Surrogate-model predictions

Compound; Method; Remark; W_sep [J/m²]
ZnSnP2(100) [I-42d]/GaP(110) [F-43m] junction; ML-r2SCAN+rVV10; -; 0.91
TaB2(10-11) [P6/mmm]/Bi2GeTe4(0001) [R-3m] junction; ML-r2SCAN+rVV10; this method failed a lab check: work of separation; 0.69
Mo3Si(110) [Pm-3n]/Pd(110) [Fm-3m] junction; ML-r2SCAN+rVV10; -; 5.49
LaRh(010) [Cmcm]/TaSi2(10-10) [P6_422] junction; ML-r2SCAN+rVV10; -; 2.76